Within ML-r2SCAN meta-GGA, Ta4CuP [I422] is found to have a mean sound speed of 3.36 km/s. Sr2Zn5Pt2N5 [F-43m] was studied in ML-r2SCAN meta-GGA, where its mean sound speed equals 2.60 km/s.